Machine-learning estimates, not calculations

Crystal & Theory & Remark & W$_{sep}$ [J/m2] \\
\hline
La(001)/Ga$_2$O$_3$(11$\bar{2}$0) (corundum type) interface & ML-r2SCAN+rVV10 & this method failed a lab check: a work of adhesion's change between two substrates & 3.05 \\
NiAl(110) (Pm$\bar{3}$m) grown on Gd$_2$BiO$_2$(101) (I4/mmm) & ML-r2SCAN+rVV10 & - & 1.23 \\
PbTiO$_3$(100) (Pm$\bar{3}$m) grown on SrSb$_2$O$_6$(10$\bar{1}$2) (P$\bar{3}$1m) & ML-r2SCAN+rVV10 & - & 1.49 \\
Cd(0001) (P6$_3$/mmc) grown on VTc(111) (Pm$\bar{3}$m) & ML-r2SCAN+rVV10 & - & 2.61 \\
LaOF(101) (P4/nmm) grown on BaZrO$_3$(100) (Pm$\bar{3}$m) & ML-r2SCAN+rVV10 & - & 1.22 \\
TaAs$_2$(10$\bar{1}$) (C2/m) grown on Pt$_2$Ge(10$\bar{1}$0) (P$\bar{6}$2m) & ML-r2SCAN+rVV10 & - & 2.03 \\
Mo(110) (Im$\bar{3}$m) grown on Nb$_5$Si$_3$(101) (I4/mcm) & ML-r2SCAN+rVV10 & - & 4.45 \\
Pt$_2$Si$_3$(0001) (P6$_3$/mmc) grown on BaF$_2$(111) (Fm$\bar{3}$m) & ML-r2SCAN+rVV10 & this method failed a lab check: work of separation & 0.73 \\